Formula; Space group; Method; Longitudinal speed of sound [km/s]
Pd₅Ge₂Al; I4/mmm, tetragonal; ML-r²SCAN; 4.6
YAl₂Si₂; P3̄m1, trigonal; ML-r²SCAN; 6.7
Zr₃TaS₄; Cmmm, orthorhombic; ML-r²SCAN; 5.8
YZnHfGe₂; P3m1, trigonal; ML-r²SCAN; 4.7
Sr₂AlBS₆; P1, triclinic; ML-r2SCAN+rVV10; 4.4
Ca3Zn2Sn7; P2/m; ML-r²SCAN; 3.6
VO(TeO₃); P2₁/c, monoclinic; ML-r2SCAN+U; 5.3
CuAs2Te2; R-3m; ML-r2SCAN+rVV10; 3.5
BaScGe₄N₇; P6₃mc, hexagonal; ML-r²SCAN; 7.4
C₈H₃₄Al₂N₆O₁₆As₄; P1̄, triclinic; ML-r2SCAN+rVV10; 4.5
HfPPdSeS2; Imm2; ML-r²SCAN; 4.2
NiCu₃Ge₄; P4/mmm, tetragonal; ML-r²SCAN; 4.6
MgTa₂Ga₂Ir; P4/mmm, tetragonal; ML-r²SCAN; 4.5
PrCrTeO6; P-31c; ML-r2SCAN+U; 6.5
BaScAgTe₃; P2₁/m, monoclinic; ML-r2SCAN+rVV10; 3.3
Ca₆Y₄Mg₁₂Ga₃Au₁₆; Cmce, orthorhombic; ML-r²SCAN; 3.7
Ti₃YC₂As₂; P3m1, trigonal; ML-r²SCAN; 6.6
CoIr9Ru6; P4/mbm; ML-r²SCAN; 5.9
Gd4ScGa3O12; C2/c; ML-r²SCAN; 6.1
Ba₆Zn₂Al; P1̄, triclinic; ML-r2SCAN+rVV10; 2.4
CrPt₁₂Al₃; P4/mmm, tetragonal; ML-r²SCAN; 4.6
KRbTaSbO₆; P1̄, triclinic; ML-r²SCAN; 5.4
SrAl₂MoO₆; P1̄, triclinic; ML-r²SCAN; 6.9
RhNb₂S₄; C2/m, monoclinic; ML-r²SCAN; 5.9
Fr₂PSe₅; Amm2, orthorhombic; ML-r2SCAN+rVV10; 2.1
Sc₄Pt₃Sn; P4/mmm, tetragonal; ML-r²SCAN; 4.2
Al₃S₃N; I4₁, tetragonal; ML-r²SCAN; 8.1
YScCuGe₄Ir₃; P31m, trigonal; ML-r²SCAN; 4.5
SrMnV₂O₈; P3̄, trigonal; ML-r²SCAN; 4.7
Sm24Ga7BiN8; Pm-3m; ML-r²SCAN; 4.4
C₅H₄BrClCuAs; P2₁/c, monoclinic; ML-r2SCAN+rVV10; 2.8
PbB₄O₇; Pmn2₁, orthorhombic; ML-r²SCAN; 7.6